Neural-network predictions for materials that may not exist (not first-principles results)

Q: What does ML-RPBE give for an ErRhGa(2 1 0) slab (space group Pnma)?
A: The adsorption energy of H by RPBE is -0.42 eV.

Q: What does ML-RPBE give for the (100) surface of Ti3Ge (space group Pm-3m)?
A: The adsorption energy of CO by RPBE is -3.21 eV.

Q: What does ML-r²SCAN give for a BaAl5Cu2(0 1 1) slab (space group Immm)?
A: The adsorption energy of OH by r2SCAN is -1.78 eV.

Q: What does ML-RPBE give for a ZrGa2Si2Ag9(1 1 0) slab (space group Fm-3m)?
A: The adsorption energy of CH3 by RPBE is 0.67 eV.